Estimates, from a fitted model

For each compound: ML-estimated thermal conductivity κ [W/(m K)]; ML-estimated Debye temperature [K]; ML-estimated atomic volume [Å³/atom]; ML-estimated Vickers hardness [GPa]
Ti0.57Ni0.43PCo = 3.90, 511, 11.71, 10
Nb4Ni3O3 = 11.1, 442, 12.28, 11
Cd0.99TeZn0.01 = 4.07, 160, 33.1, 0.60
Ho1.99Mn0.01O3 = 8.6, 389, 14.82, 9
InV4Se8 = 1.86, 264, 20.5, 3.8
Sc2Pd0.04Se2S0.96 = 2.53, 315, 22.7, 3.5
ZrCu2As1.6P0.4 = 5.0, 290, 16.41, 4.3
NaGdW2O8 = 2.93, 326, 12.81, 4.5
Sr4SeCl6 = 1.10, 244, 27.6, 1.0
TiS5 = 2.88, 251, 20.9, 1.9
Ba2SiSe2S2 = 0.90, 206, 28.2, 2.1
ZrNd2O5 = 2.78, 425, 14.77, 9
GeS1.8Se0.2 = 2.64, 224, 25.0, 1.9
Ga2PSb = 11.1, 338, 24.0, 6.7
RbDy0.74Lu0.26F4 = 1.80, 266, 16.93, 1.7
CuScSeN (space group P4/nmm) = 4.90, 327, 15.11, 3.9
Sc1.3Er0.7Si2O7 = 5.4, 603, 11.95, 10
Al2GeO5 (space group Pnma) = 9.2, 710, 10.88, 11
CoNb3.84Tb0.16Se8 = 1.82, 263, 20.1, 4.8
CeOSbS2 = 0.91, 256, 21.3, 2.6
YKCl4 (space group I41/a) = 1.44, 200, 28.6, 0.60
Rh4Li2Se7 = 2.74, 227, 18.66, 3.1